{"formula": "Cs₂SO₄", "sg": "#12", "case": "point defect N_O", "xc": "ML-r2SCAN with HSE06 band edges", "remark": "further charges may be stable", "charge-state transition level (+1/0) referenced to the VBM [eV]": 1.3}
{"formula": "InP", "sg": "F-43m", "case": "Ag on In's site", "xc": "ML-DFT-r2SCAN", "remark": "further charges may be stable", "charge-state transition level (+1/0) referenced to the VBM [eV]": 0.1}
{"formula": "Sr₂ZnS₃", "sg": "#62", "case": "point defect Y_Sr", "xc": "ML-r2SCAN with HSE06 band edges", "remark": "further charges may be stable", "charge-state transition level (+1/0) referenced to the VBM [eV]": 3.2}
{"formula": "V₂SiO₅", "sg": "#70", "case": "point defect Li_V", "xc": "ML-DD-RSH-CAM", "remark": "further charges may be stable", "charge-state transition level (+1/0) referenced to the VBM [eV]": 1.3}
{"formula": "SrMg₂Bi₂", "sg": "#164", "case": "point defect Zr_Bi", "xc": "ML-DFT-HSE06", "remark": "further charges may be stable", "charge-state transition level (+1/0) referenced to the VBM [eV]": 0.2}
{"formula": "BaGaSi₁₁C₄N₁₁", "sg": "#160", "case": "point defect P_Si", "xc": "ML-DFT-HSE06", "remark": "further charges may be stable", "charge-state transition level (+1/0) referenced to the VBM [eV]": 3.5}
{"formula": "Ba₂InSbO₆", "sg": "#225", "case": "point defect Hᵢ", "xc": "ML-r2SCAN with HSE06 band edges", "remark": "further charges may be stable", "charge-state transition level (+1/0) referenced to the VBM [eV]": 2.6}
{"formula": "InGaN₂", "sg": "#122", "case": "point defect Si_Ga", "xc": "ML-DD-RSH-CAM", "remark": "further charges may be stable", "charge-state transition level (+1/0) referenced to the VBM [eV]": 1.7}